Surrogate-model predictions

| Compound | Functional | Remark | Work of separation per unit area [J/m²] |
|---|---|---|---|
| R-3 Ba2BiSbO6(01-12) on I-42d MgSiAs2(001) | ML-predicted r²SCAN+rVV10 | - | 1.39 |
| Pa-3 PdSb2(110) on Fm-3m KCl(110) | ML-predicted r²SCAN+rVV10 | this method failed a lab check: work of separation | 0.47 |
| film of gadolinium orthogallate (100) [Pnma] on lanthanum aluminate (10-14) [R-3c] | ML-predicted r²SCAN+rVV10 | - | 3.29 |
| film of Ti2GaC(0001) [P63/mmc] on ruthenium dioxide (100) [P42/mnm] | ML-predicted r²SCAN+rVV10 | - | 5.49 |